# Machine-learning estimates for real and hypothetical materials

## melt-quenched amorphous Si$_{0.28}$Ti$_{0.27}$B$_{0.23}$Al$_{0.22}$O$_{1.775}$
ML-r2SCAN+rVV10 results
remark: a learned potential made the glass
formation energy: -2.98 eV/atom